Au$_2$GeRh$_3$ in P4/mmm, (113) surface plane | ML-RPBE | *OH adsorption energy ΔE from RPBE: 0.55 eV
Co$_2$Ga$_3$Zr in P6/mmm, (20-21) surface plane | ML-BEEF-vdW, on RPBE's structures | BEEF-vdW hydrogen adsorption energy E$_{ads}$: -0.53 eV